Estimates, from a fitted model

Columns: ML-estimated bandgap [eV]; ML-estimated melting point [K]
GdIn0.95Ga0.05O3 = 4.1, 2196
Ba2Ga2Se5 = 2.4, 1299
Sr3CdSb2S9 = 2.0, 1095
Ba2As1.16Sb0.84Se5 = 1.4, 1090
Cs2Te0.9Se0.1Br6 = 2.2, 982
GeTe0.6Se0.4 = 0.60, 851
WH2C5N2O6 = 2.8, 566
Ni2GeSe4 = 0.67, 1071